# Neural-network predictions (not first-principles results)

LaCuGe in P63mc by ML-r²SCAN → universal anisotropic index 0.29